Approximate values from a learned model for real and hypothetical materials (not first-principles results):

| crystal | method | remark | work of separation W_sep [J m-2] |
|---|---|---|---|
| Pm-3n Nb3Sn(100) on P6/mmm ThNi2(10-11) | ML-r2SCAN+rVV10 | this method failed a lab check | 3.36 |